{"compound": "MgIn₆Ni₅Rh₆", "space_group": "Pm3̄, #200", "method": "ML-r2SCAN", "characteristic Debye temperature Θ [K]": 337}
{"compound": "DyRh₃Ge₂", "space_group": "P6/mmm, #191", "method": "ML-r2SCAN", "characteristic Debye temperature Θ [K]": 394}
{"compound": "Ga10FeAs3Pd27", "space_group": "P4/mmm", "method": "ML-r2SCAN", "characteristic Debye temperature Θ [K]": 307}
{"compound": "MnCuGa₂", "space_group": "P4/mmm, #123", "method": "ML-r2SCAN", "characteristic Debye temperature Θ [K]": 360}
{"compound": "Ag₄Pt₄Ga", "space_group": "C222, #21", "method": "ML-r2SCAN", "characteristic Debye temperature Θ [K]": 232}
{"compound": "HfVZn", "space_group": "Imma", "method": "ML-r2SCAN", "characteristic Debye temperature Θ [K]": 328}
{"compound": "Zr₂InC", "space_group": "R3̄m, #166", "method": "ML-r2SCAN", "characteristic Debye temperature Θ [K]": 426}
{"compound": "SrLaS₂F", "space_group": "P4/nmm, #129", "method": "ML-r2SCAN+rVV10", "characteristic Debye temperature Θ [K]": 218}